InGaAs2(110) with a Nb3Au overlayer; ML-r2SCAN; interface energy 0.59 J/m²
KLiCrO4 (No. 9); ML-r2SCAN; shear modulus 13.5 GPa
CaZn4Sn2 (No. 136), (211) surface; ML-r2SCAN; surface energy 0.62 J/m²
interface of Ga0.9375In0.0625As with In0.6875Al0.3125As0.4375P0.5625, (001) orientation, at the in-plane lattice constant of Al0.0625Ga0.9375As; ML-HSE06+SOC (remark: this method failed a lab check); hole barrier from the first layer into the second 0.27 eV
amorphous La2O3-doped ZrO2 (19.8 mol% La2O3); ML-r2SCAN+rVV10 (remark: a learned potential made the glass); density 5.75 g/cm³
RaCaHfO4 (No. 63); ML-HSE06; predicted band gap 4.91 eV
amorphous Hf56Si29Al15 oxide; ML-r2SCAN (remark: a learned potential made the glass); static dielectric constant 11.8
amorphous Si0.91P0.05Sr0.04O1.985; ML-r2SCAN+rVV10 (remark: a learned potential made the glass); Young's modulus 65 GPa
AlBiTe3S (R-3m); ML-HSE06; electronic permittivity 13.0
CaCu4Ga2 (No. 136); ML-HSE06; predicted band gap 0.00 eV
amorphous Ge12Se78Te10; ML-r2SCAN with HSE06's shift (remark: a learned potential made the glass; this method failed a lab check); predicted Tauc gap 1.36 eV
tetragonal Ti5Si4(001)/cubic Ar(110); ML-r2SCAN+rVV10 (remark: this method failed a lab check); work of separation 0.21 J/m²
Zn6SiO8 (No. 32); ML-HSE06; electronic permittivity 3.32
P4/mmm TiAl(001) on P4/nmm PbBrF(001); ML-r2SCAN+rVV10 with HSE06 band edges (remark: this method failed a lab check); electron barrier 0.49 eV
Lu3O (No. 182); ML-r2SCAN; resistivity at 300 K 91 μΩ cm
NbPdS5 (2L); ML-r2SCAN+rVV10 (remark: this method failed a lab check); work of separation 0.346 J/m²